Cr3F8Zn2 in #2 was studied in ML-r2SCAN+U+rVV10 and HSE06, where its refraction index equals 1.630.